Estimates for ideal, clean interfaces

When orthorhombic copper cadmium germanium sulfide (010) covered by rhombohedral molybdenum diboride (10-14) is calculated with estimated r²SCAN+rVV10 (remark: this method failed a lab check: work of separation), the work of separation is 1.54 J/m^2.

When orthorhombic nickel germanide (001) covered by tetragonal tantalum arsenide (103) is calculated with estimated r²SCAN+rVV10, the work of separation is 2.22 J/m^2.

When rhombohedral Sb2Te2Se(0001) covered by monoclinic vanadium pentoxide (001) is calculated with estimated r²SCAN+rVV10, the work of separation is 0.31 J/m^2.

When monoclinic gallium oxide (100) covered by orthorhombic PtGeSe(010) is calculated with estimated r²SCAN+rVV10, the work of separation is 0.4 J/m^2.